{"formula": "Ni5Ga3 on Ge(001)", "xc": "ML-r²SCAN", "interface energy [J/m²]": 0.87}
{"formula": "LaPd3 on GaN(000-1)", "xc": "ML-r²SCAN", "interface energy [J/m²]": 1.16}
{"formula": "GaSb(001)–Ru interface", "xc": "ML-r²SCAN", "interface energy [J/m²]": 1.11}
{"formula": "CdZnTe2(110)–MgPd interface", "xc": "ML-r²SCAN", "interface energy [J/m²]": 0.44}
{"formula": "InP(110)–Ti2Cu3 interface", "xc": "ML-r²SCAN", "interface energy [J/m²]": -0.60}
{"formula": "O-terminated diamond(111)–Ti2AlC interface", "xc": "ML-r²SCAN", "interface energy [J/m²]": -7.00}
{"formula": "6H-SiC(0001)–AuGa2 interface", "xc": "ML-r²SCAN", "interface energy [J/m²]": 1.60}
{"formula": "AlGaN2(10-10)–NbCrN interface", "xc": "ML-r²SCAN", "interface energy [J/m²]": 0.37}
{"formula": "CdZnTe2(001)–Ti2In5 interface", "xc": "ML-r²SCAN", "interface energy [J/m²]": 0.57}
{"formula": "ZnO(0001)–Ti5Si3 interface", "xc": "ML-r²SCAN", "interface energy [J/m²]": -2.02}
{"formula": "Cd2SeTe(110)–VNi2Ga interface", "xc": "ML-r²SCAN", "interface energy [J/m²]": 0.82}
{"formula": "GaN(10-10)–Er3Si5 interface", "xc": "ML-r²SCAN", "interface energy [J/m²]": 0.12}
{"formula": "InP(001)–W2B interface", "xc": "ML-r²SCAN", "interface energy [J/m²]": 1.50}
{"formula": "SiGe(110)–Ca5Ag3 interface", "xc": "ML-r²SCAN", "interface energy [J/m²]": -0.29}
{"formula": "InP(110)–ScSb interface", "xc": "ML-r²SCAN", "interface energy [J/m²]": -0.01}
{"formula": "ZnS(001)–Ni3Ge interface", "xc": "ML-r²SCAN", "interface energy [J/m²]": 1.30}
{"formula": "In2AsP(001)–GdSi2 interface", "xc": "ML-r²SCAN", "interface energy [J/m²]": -0.52}
{"formula": "AlAs(001)–Pd3B interface", "xc": "ML-r²SCAN", "interface energy [J/m²]": 0.39}
{"formula": "β-Ga2O3(010)–LaH2 interface", "xc": "ML-r²SCAN", "interface energy [J/m²]": -1.79}
{"formula": "3C-SiC(110)–VP4 interface", "xc": "ML-r²SCAN", "interface energy [J/m²]": 2.13}
{"formula": "InAs(110)–PdGa interface", "xc": "ML-r²SCAN", "interface energy [J/m²]": 0.83}
{"formula": "InAlP2(110)–VPd3 interface", "xc": "ML-r²SCAN", "interface energy [J/m²]": 0.04}
{"formula": "CdTe(110)–VIr interface", "xc": "ML-r²SCAN", "interface energy [J/m²]": 1.45}
{"formula": "RuB2 on Ga2AsP(001)", "xc": "ML-r²SCAN", "interface energy [J/m²]": 1.52}
{"formula": "CdZnTe2(110)–La3Sn7 interface", "xc": "ML-r²SCAN", "interface energy [J/m²]": -0.27}
{"formula": "4H-SiC(0001)–Pt3Zn interface", "xc": "ML-r²SCAN", "interface energy [J/m²]": 0.02}
{"formula": "InAlAs2(110)–NiSi interface", "xc": "ML-r²SCAN", "interface energy [J/m²]": 1.25}
{"formula": "Ti3AlC2 on InAlAs2(110)", "xc": "ML-r²SCAN", "interface energy [J/m²]": -0.36}
{"formula": "YGe on ZnSe(001)", "xc": "ML-r²SCAN", "interface energy [J/m²]": -1.12}
{"formula": "3C-SiC(110)–RuGa interface", "xc": "ML-r²SCAN", "interface energy [J/m²]": 1.79}
{"formula": "4H-SiC(000-1)–ScPd interface", "xc": "ML-r²SCAN", "interface energy [J/m²]": 1.47}
{"formula": "InGaP2(001)–MgGa2 interface", "xc": "ML-r²SCAN", "interface energy [J/m²]": 0.29}